All results below come from a machine-learned surrogate that estimates what the named method would give; none is a calculation or measurement. Some random noise has been added.

Note that the estimated HSE06 hybrid DFT total neutral-cluster binding energy for a dopant-vacancy complex of composition GaN2V in diamond cubic Si (Fd-3m) is about 6.14 eV.
Method: estimated r2SCAN meta-GGA; property: interface segregation energy; structure: one S atom in an interstitial position at the boundary between Si (110) and a film of W (bcc) (remark: an idealized interface); value: -1.8 eV.
Within the estimated HSE06 hybrid DFT approximation, the binding energy (positive if they attract) (between neutral defects) for the Zn_i-As_O complex in theta-Al2O3 takes the value about 3.5 eV.
System: a complex of nitrogen at an interstitial site and an aluminum atom occupying a germanium lattice site (N_i–Al_Ge) in zinc-blende Si0.5Ge0.5 (F-43m, No. 216, ordered alloy phase); functional: estimated HSE06 hybrid DFT; binding energy of the complex (neutral defects, positive if bound): about 2.05 eV.
